Estimated by a model fitted to DFT

{"formula": "P63/mmc Lu(10-11) on I41/amd MoB(001)", "xc": "ML-estimated r2SCAN+rVV10", "work of separation [J/m^2]": 3.87}
{"formula": "Cs₂O(0001) covered by BaSe₃(100)", "xc": "ML-estimated r2SCAN+rVV10", "work of separation [J/m^2]": 0.45}
{"formula": "RuAs₂(010) covered by MoO₃(100)", "xc": "ML-estimated r2SCAN+rVV10", "work of separation [J/m^2]": 0.86}
{"formula": "MgCl₂(0001) covered by InN(0001)B", "xc": "ML-estimated r2SCAN+rVV10", "work of separation [J/m^2]": 0.22}
{"formula": "interface between Fe(110) and PtCoO₂(01−12)", "xc": "ML-estimated r2SCAN+rVV10", "remark": "this method has passed no lab check, and failed one on pairs that react", "work of separation [J/m^2]": 3.41}
{"formula": "Mn₂Au(110) covered by Nb₂AlC(0001)", "xc": "ML-estimated r2SCAN+rVV10", "work of separation [J/m^2]": 3.75}
{"formula": "Li(110) on CaMoO4(001) (scheelite structure)", "xc": "ML-estimated r2SCAN+rVV10", "remark": "this method failed a lab check: a work of adhesion's change between two substrates", "work of separation [J/m^2]": 1.21}
{"formula": "PbSe(111) covered by Mo₂N(100)", "xc": "ML-estimated r2SCAN+rVV10", "remark": "this method failed a lab check: work of separation", "work of separation [J/m^2]": 1}
{"formula": "Fm-3m ZrO2(111) on Cmcm CaSO4(001)", "xc": "ML-estimated r2SCAN+rVV10", "work of separation [J/m^2]": 0.78}
{"formula": "YP(100) covered by NdTe(100)", "xc": "ML-estimated r2SCAN+rVV10", "work of separation [J/m^2]": 0.8}
{"formula": "WSi₂(001) covered by Sc₃InN(110)", "xc": "ML-estimated r2SCAN+rVV10", "work of separation [J/m^2]": 2.91}
{"formula": "I4/mcm TiSb2(101) on P42/n Zr3Si(100)", "xc": "ML-estimated r2SCAN+rVV10", "work of separation [J/m^2]": 2.82}
{"formula": "NaBr(100) covered by Hf₂Si(101)", "xc": "ML-estimated r2SCAN+rVV10", "remark": "this method failed a lab check: work of separation", "work of separation [J/m^2]": 0.69}
{"formula": "YB₁₂(100) covered by Pd(100)", "xc": "ML-estimated r2SCAN+rVV10", "work of separation [J/m^2]": 4.22}
{"formula": "CaS(100) covered by MgAl₂O₄(100)", "xc": "ML-estimated r2SCAN+rVV10", "work of separation [J/m^2]": 1.48}
{"formula": "SrHCl(001) covered by Ca(110)", "xc": "ML-estimated r2SCAN+rVV10", "remark": "this method failed a lab check: work of separation", "work of separation [J/m^2]": 0.25}
{"formula": "CaCO₃(10-11) covered by BiNbO₄(100)", "xc": "ML-estimated r2SCAN+rVV10", "work of separation [J/m^2]": 0.88}
{"formula": "PtGe₂(010) covered by Zr₂InN(0001)", "xc": "ML-estimated r2SCAN+rVV10", "work of separation [J/m^2]": 3.63}
{"formula": "MgSe₂(100) covered by ZrAl₃(001)", "xc": "ML-estimated r2SCAN+rVV10", "remark": "this method failed a lab check: work of separation", "work of separation [J/m^2]": 1.81}
{"formula": "Co₂Si(001) covered by CrB(021)", "xc": "ML-estimated r2SCAN+rVV10", "work of separation [J/m^2]": 5.65}
{"formula": "ZrGe(001) covered by Ti₂Se(010)", "xc": "ML-estimated r2SCAN+rVV10", "work of separation [J/m^2]": 2.26}
{"formula": "RbO(001) covered by TaSi₂(10-10)", "xc": "ML-estimated r2SCAN+rVV10", "remark": "this method failed a lab check: work of separation", "work of separation [J/m^2]": 0.44}
{"formula": "V₅Si₃(101) covered by AlB₂(0001)", "xc": "ML-estimated r2SCAN+rVV10", "work of separation [J/m^2]": 3.92}
{"formula": "VIr₃(100) covered by cubic TaN(100)", "xc": "ML-estimated r2SCAN+rVV10", "work of separation [J/m^2]": 4.53}